Surrogate-model predictions

We ran estimated DFT-HSE06 on the Cl_i-Ta_In complex in bixbyite In2O3 and found that its pair binding energy (positive = bound) for Fermi level at the conduction band minimum is -0.58 eV.
We ran ML-estimated DFT-HSE06 on In on Hf's site next to interstitial N in monoclinic HfO2 (P21/c) and found that its pair binding energy (positive = bound) for In_Hf^- + N_i^3- -> (In_Hf–N_i)^4- is -0.42 eV.
When a vacancy of Sc next to interstitial C in cubic Sc2O3 (Ia-3) is calculated with surrogate DFT-HSE06, the pair binding energy (positive = bound) for V_Sc^3- + C_i^2- -> (V_Sc–C_i)^5- is -1.14 eV.
We ran estimated DFT-HSE06 on the H_i-Co_i complex in GaN (gallium nitride) and found that its pair binding energy (positive = bound) for Co_i^+ + H_i^+ -> (Co_i–H_i)^2+ is -0.02 eV.
We ran surrogate DFT-HSE06 on the Cl_i-B_Si complex in Si and found that its pair binding energy (positive = bound) for B_Si^- + Cl_i^+ -> (B_Si–Cl_i)^0 is 0.77 eV.
We ran ML-predicted DFT-HSE06 on the Hf_Al-As_Al complex in corundum (Al2O3) and found that its pair binding energy (positive = bound) for Fermi level at the valence band maximum is -0.72 eV.
We ran estimated DFT-HSE06 on the Sb_Hf-Be_Hf complex in ordered Hf0.5Zr0.5O2 (Pc) (ordered alloy) and found that its pair binding energy (positive = bound) for neutral defects is 3.54 eV.
When the W_Zn-W_In complex in InGaZnO4 (indium gallium zinc oxide) (P2/m) (ordered alloy) is calculated with estimated DFT-HSE06, the pair binding energy (positive = bound) for Fermi level at the valence band maximum is -2.52 eV.
We ran ML-DFT-HSE06 on Ca on Ge's site next to Ga on Ge's site in diamond-cubic Ge (Fd-3m) and found that its pair binding energy (positive = bound) for Ca_Ge^0 + Ga_Ge^- + h⁺ -> (Ca_Ge–Ga_Ge)^0 is 0.67 eV.
We ran ML-DFT-HSE06 on the K_i-Ti_B complex in h-BN and found that its pair binding energy (positive = bound) for neutral defects is 2.87 eV.
When the Ni_i-C_Ga complex in GaAs (gallium arsenide) is calculated with surrogate DFT-HSE06, the pair binding energy (positive = bound) for C_Ga^- + Ni_i^0 -> (C_Ga–Ni_i)^- is 0.79 eV.
When the Hf_Y-C_O complex in cubic Y2O3 is calculated with ML-DFT-HSE06, the pair binding energy (positive = bound) for C_O^0 + Hf_Y^+ -> (C_O–Hf_Y)^+ is 0.65 eV.
When the H_i-Sc_C complex in C (Fd-3m) is calculated with surrogate DFT-HSE06, the pair binding energy (positive = bound) for Sc_C^0 + H_i^0 -> (Sc_C–H_i)^0 is 3.27 eV.
When the Sr_W-In_W complex in 2H-WSe2 is calculated with ML-predicted DFT-HSE06, the pair binding energy (positive = bound) for In_W^2- + Sr_W^- -> (In_W–Sr_W)^3- is -0.22 eV.
We ran ML-DFT-HSE06 on the Cr_i-Ti_Si complex in 4H-SiC and found that its pair binding energy (positive = bound) for Fermi level at the valence band maximum is 0.65 eV.
We ran ML-estimated DFT-HSE06 on the Be_i-Cu_Ti complex in tetragonal SrTiO3 and found that its pair binding energy (positive = bound) for Cu_Ti^3- + Be_i^2+ -> (Cu_Ti–Be_i)^- is 0.78 eV.
When the Te_O-Na_Ga complex in beta-Ga2O3 (C2/m) is calculated with surrogate DFT-HSE06, the pair binding energy (positive = bound) for Fermi level at the conduction band minimum is 0.45 eV.
We ran surrogate DFT-HSE06 on the Sb_Zn-Ga_Zn complex in ZnO (zinc oxide) and found that its pair binding energy (positive = bound) for Ga_Zn^+ + Sb_Zn^3+ -> (Ga_Zn–Sb_Zn)^4+ is -1.29 eV.
When the V_Hf-Zr_Si complex in zircon-type HfSiO4 is calculated with ML-predicted DFT-HSE06, the pair binding energy (positive = bound) for neutral defects is 1.4 eV.
When the S_O-Na_Si complex in alpha-quartz SiO2 is calculated with ML-estimated DFT-HSE06, the pair binding energy (positive = bound) for Fermi level at the valence band maximum is 6.34 eV.
We ran surrogate DFT-HSE06 on Ga on Ge's site next to interstitial Na in rutile GeO2 (P42/mnm) and found that its pair binding energy (positive = bound) for neutral defects is 4.04 eV.
We ran ML-predicted DFT-HSE06 on the Se_As-Hf_Al complex in AlAs (aluminum arsenide) and found that its pair binding energy (positive = bound) for neutral defects is 0.51 eV.
We ran surrogate DFT-HSE06 on the Be_i-Na_Ti complex in anatase (TiO2) and found that its pair binding energy (positive = bound) for Na_Ti^0 + Be_i^2+ -> (Na_Ti–Be_i)^2+ is 0.27 eV.
We ran ML-predicted DFT-HSE06 on the Sn_Al-Li_Al complex in AlN (aluminum nitride) and found that its pair binding energy (positive = bound) for neutral defects is 4.34 eV.
When the H_i-Ag_La complex in hexagonal La2O3 (P-3m1) is calculated with ML-predicted DFT-HSE06, the pair binding energy (positive = bound) for Ag_La^0 + H_i^+ -> (Ag_La–H_i)^+ is 0.65 eV.
When the V_Si-Sn_Si complex in β-Si3N4 is calculated with ML-DFT-HSE06, the pair binding energy (positive = bound) for Fermi level at the valence band maximum is 1.29 eV.
We ran estimated DFT-HSE06 on the N_P-Al_In complex in InP (indium phosphide) and found that its pair binding energy (positive = bound) for Al_In^0 + N_P^0 -> (Al_In–N_P)^0 is 0 eV.
We ran surrogate DFT-HSE06 on the H_i-Br_O complex in bromellite (BeO) and found that its pair binding energy (positive = bound) for neutral defects is 5.08 eV.
We ran ML-DFT-HSE06 on Y on Cu's site next to a vacancy of O in Cu2O (Pn-3m) and found that its pair binding energy (positive = bound) for Y_Cu^+ + V_O^0 -> (Y_Cu–V_O)^+ is 0.36 eV.
When the Sc_Mo-P_S complex in 2H-MoS2 (P63/mmc) is calculated with ML-DFT-HSE06, the pair binding energy (positive = bound) for Fermi level at the conduction band minimum is -0.98 eV.
When the Ca_B-C_As complex in c-BAs is calculated with estimated DFT-HSE06, the pair binding energy (positive = bound) for C_As^- + Ca_B^+ + h⁺ -> (C_As–Ca_B)^+ is 1.62 eV.